A fitted model's guesses for known or invented materials:

AuVO4 [I-4] was studied in ML-r2SCAN with spin–orbit coupling, where its r2SCAN+SOC band gap equals 1.86 eV.

Within ML-r2SCAN+rVV10, Cs₂Zn₁₃Al₂ [P321, #150] is found to have an rms band velocity at the Fermi level of 6.18 ×10⁵ m/s.

Within ML-r2SCAN, BaNd₂O₄ [Cmcm, #63] is found to have a largest gap in the phonon spectrum of 8 1/cm.

Within ML-r2SCAN+rVV10, MgSnHgSb4As [R-3m] is found to have a cell volume per atom of 29.3 Å³/atom.

C₁₀H₂₂MgO₂ [C2/c, #15] was studied in ML-r2SCAN, where its lattice vibrational free energy at 200 K equals 201.0 meV per atom.

Within ML-r2SCAN+U, Mn₂Al₅V₂Ga₅O₂₁ [P1̄, #2] is found to have a FM stabilisation energy against the most favourable competing order of -17 meV per magnetic atom.

a BeTe(100) (F4̄3m)/AlInP₂(100) (P4̄m2) [zincblende (110)] junction, lattice match 3 was studied in ML-r2SCAN+rVV10, where its minimum atom–atom distance between film and substrate equals 2.04 Å.

CsTlAl₂Cl₈ [R3̄, #148] was studied in ML-r2SCAN+rVV10, where its splitting between the lowest and second-lowest conduction bands equals 0.35 eV.

Within ML-r2SCAN+U, MgFeP₄O₁₂ [C2/c, #15] is found to have a maximum phonon frequency of 1368 1/cm.

Within ML-r2SCAN, La₂RhIrSn [P4/nmm, #129] is found to have an Im ε_inter at ħω = 1 eV of 24.9.

LaMg9Pd2 [I41/amd] was studied in ML-r2SCAN, where its Im ε_inter at ħω = 0.75 eV equals 73.

K2Rb6Mg2Ti5O16 [P-3m1] was studied in ML-r2SCAN, where its modulus of elasticity in tension equals 85 GPa.